Estimates, from a fitted model

# ML-estimated mean atomic volume [Å³]; ML-estimated bulk modulus [GPa]; ML-estimated Debye characteristic temperature [K]
barium cesium cobalt oxide (Ba2CsCo3O6), 17.54, 70, 280
Cd2Al2Se2O11, 12.07, 97, 420
TbHSe6N3, 21.2, 23.7, 190
silver lanthanum cerium oxide (Ag2LaCeO4), 17.80, 93, 270
Y2H6C5HgI2Cl2, 17.69, 15.1, 170
erbium niobium sulfide (ErNbS4), 21.4, 76, 280
Li3S3P3O17, 11.93, 37.1, 450
barium cesium vanadium sulfide (BaCs4V2S8), 32.2, 19.1, 160
Sn4AgP3O12, 15.50, 32.7, 290
K3Si3GeO9F, 14.83, 60, 460
SiH5O3I3N2, 17.82, 12.8, 180
H5NiZr2, 8.36, 122, 500
HF4SeCl3, 19.29, 8.1, 160
CuAlCBr4O, 28.1, 10.1, 130
potassium molybdenum sulfide (KMo6S7), 20.0, 47.6, 250
copper aluminum iron oxide (CuAl1.99Fe0.01O4), 9.41, 201, 700